Rough figures, taken from calculations and perturbed at random

polar orthorhombic HfO₂ in Pca2₁, no. 29, Ta_Hf-Zr_Hf associate | approximate HSE | E_bind for Ta_Hf⁰ + Zr_Hf⁰ ⇌ (Ta_Hf-Zr_Hf)⁰ (energy released on pairing) 0.09 eV
4H-SiC, Cl_C-P_C associate | approximate HSE | E_bind for Cl_C⁻ + P_C⁺ + e⁻ ⇌ (Cl_C-P_C)⁻ (energy released on pairing) 0.16 eV